a-Al0.8Be0.2O1.4/GaP by ML-r2SCAN with hybrid band edges (remark: a learned potential made the glass; this method failed a lab check) -> electron barrier 1.9 eV
TaB2/6H-SiC (000-1) by ML-r2SCAN with HSE06 band edges (remark: this method failed a lab check) -> electron barrier 0.2 eV
In0.0625Ga0.9375P0.6875Sb0.3125/GaAs (substrate: GaAs(001)) by ML-HSE06 + SOC (remark: this method failed a lab check) -> electron barrier from the first layer into the second -0.3 eV
SnPb2CaCl8 in P2/m by ML-HSE06 hybrid DFT -> predicted band gap 3.6 eV
NiAl(110) on B-ended ReB2(0001) (rhenium diboride structure) by ML-r2SCAN+rVV10 (remark: this method failed a lab check) -> work of separation 2.7 J/m²
InAl2Sb in I-42d by ML-r2SCAN+rVV10 -> shear modulus 23 GPa
Ba6HfZnO9 in Pnnm by ML-r2SCAN0 -> electronic permittivity 3.5
2L-Na2WSe4 by ML-r2SCAN+rVV10 (remark: this method failed a lab check) -> work of separation 0.24 J/m²
AuBa2La in Cmcm, Ba and La on each other's sites, charge: 0 by ML-r2SCAN meta-GGA -> energy to exchange two nearby atoms 0.2 eV
Mg4CdS5(310) in I-4 by ML-r2SCAN meta-GGA -> surface energy 0.7 J/m2
Ga5Al5Ta2Ca3Si5 in Pmmm by ML-r2SCAN meta-GGA -> formation energy -0.3 eV/atom
Os2Sn4NaH13 in P6_3/mmc by ML-HSE06 hybrid DFT -> electronic permittivity 5.8
Sr2BaAs2 in P-3m1, Pd incorporated on the As sublattice by ML-r2SCAN+rVV10 with HSE06 band edges (remark: further charges may be stable) -> transition level above valence band (+1/0) 0.7 eV
U2Nb3Te14Os5 in P4_2/mmc by ML-r2SCAN+rVV10 -> plasma frequency 1.0 eV
Ca4N2Se in Cmcm, interstitial Ca (Ca_{i}) diffusion, ion charge: 2, path: the easiest by ML-r2SCAN on a learned potential's paths -> migration barrier 0.5 eV
Hf2La2SrS2(10-17) in R-3m by ML-DFT (PBEsol) -> work function 2.9 eV